Estimated by a model fitted to DFT

monoclinic HfO2, nearest-neighbour pair of one Hf atom in an interstitial position and the Nb_Hf substitutional defect by ML-HSE06 => energy lowering upon pairing, Nb_Hf(-1) + Hf_i(-2) → Nb_Hf–Hf_i(-3) 0.93 eV
diamond cubic Si (Fd-3m), first-neighbour pair formed by the As_Si substitutional defect and substitutional Be on the Si site by estimated HSE06 => reaction energy gain for As_Si(+1) + Be_Si(-2) → As_Si–Be_Si(-1) 1.12 eV